{"formula": "monoclinic C₆H₁₁S₃", "sg": "C2/c", "xc": "ML-r²SCAN+rVV10", "hole mass [m_e]": 6.1}
{"formula": "monoclinic Cu₂MnSnSe₂S₂", "sg": "C2", "xc": "ML-DFT-r2SCAN", "hole mass [m_e]": 1.14}
{"formula": "SrMn2(PO4)2", "sg": "C2", "xc": "ML-r²SCAN+U", "hole mass [m_e]": 10.1}
{"formula": "Dy3NiGaS7", "sg": "P63", "xc": "ML-DFT-r2SCAN", "hole mass [m_e]": 2.45}
{"formula": "monoclinic yttrium nitrate (Y(NO₃)₃)", "sg": "P2₁/c", "xc": "ML-DFT-r2SCAN", "hole mass [m_e]": 14.0}
{"formula": "orthorhombic Cs₂Sr₄Ni₂AsBr₁₁", "sg": "P2₁2₁2₁", "xc": "ML-r²SCAN+rVV10, averaged at 300 K", "mean hole mass [mₑ]": 6.4}
{"formula": "tetragonal Ba₅PdSe₄", "sg": "I4/mmm", "xc": "ML-r²SCAN+rVV10", "hole mass [m_e]": 0.55}
{"formula": "trigonal RhOI", "sg": "P3̄m1", "xc": "ML-HSE06 with spin-orbit coupling where it matters, averaged at 300 K, over all directions", "mean hole mass in HSE06 [mₑ]": 0.99}
{"formula": "triclinic C₁₁H₁₈N₂V", "sg": "P1̄", "xc": "ML-r²SCAN+rVV10", "hole mass [m_e]": 22.7}
{"formula": "tetragonal Ba₂HgCdSe₄", "sg": "I4̄2m", "xc": "ML-r²SCAN+rVV10", "hole mass [m_e]": 0.93}
{"formula": "monoclinic H₁₆C₁₀SeSO₆", "sg": "P2₁/m", "xc": "ML-DFT-r2SCAN", "hole mass [m_e]": 5.1}
{"formula": "triclinic Ca₂Zr₃O₈", "sg": "P1̄", "xc": "ML-r²SCAN+U", "hole mass [m_e]": 4.8}
{"formula": "monoclinic C₂H₅N₄O₃PCd", "sg": "P2₁/c", "xc": "ML-r²SCAN+rVV10", "hole mass [m_e]": 6.3}
{"formula": "rhombohedral FrIF₆", "sg": "R3̄", "xc": "ML-DFT-r2SCAN", "hole mass [m_e]": 13.1}
{"formula": "C2H8Cl5Hg2N", "sg": "P21/c", "xc": "ML-r²SCAN+rVV10", "hole mass [m_e]": 3.6}
{"formula": "monoclinic C₁₆H₁₂FeN₈", "sg": "C2/c", "xc": "ML-r²SCAN+rVV10", "hole mass [m_e]": 8.9}